# ML estimates for real and hypothetical materials (not simulated directly)

With ML-DFT-HSE06, we obtain for Al on Zn's site in Sr2ZnN2 (I4/mmm) (remark: further charges may be stable) a transition level below conduction band (+1/0) of 0.55 eV.

Calculations on Nb2Co2GaBi (P-4m2) with ML-r2SCAN+rVV10 yield a Young's modulus of 219 GPa.

With ML-r2SCAN+rVV10 with HSE06 band edges, we obtain for MgB<sub>7</sub>(001) with a Sb(0001) overlayer (remark: this method failed a lab check) a hole barrier of 1.33 eV.

With ML-DFT-r2SCAN, we obtain for Mg<sub>3</sub>Ni<sub>4</sub>In<sub>2</sub>Ga<sub>2</sub>Bi (#139) a density of 7.13 g/cm³.

Calculations on monoclinic Fe(MnH₃)₂C₂O₄ (C2/c) with ML-r2SCAN+U+rVV10 yield a vibrational free energy (100 K) of 165.8 meV/atom.

With ML-r2SCAN+SOC, we obtain for RbYH2IrCl7 (P-1) a conduction spin splitting coefficient α of 0.0000 eV Å.

Calculations on the Ge<sub>2</sub>As<sub>2</sub>Te<sub>5</sub>(0001)/TiSi(001) interface with ML-r2SCAN+rVV10 yield a shortest distance across of 2.70 Å.

Calculations on rubidium chromium sulfide (RbCrS<sub>4</sub>) (#2) with ML-r2SCAN+rVV10 shifted to the HSE06 gap yield a refractive index at 589 nm of 2.67.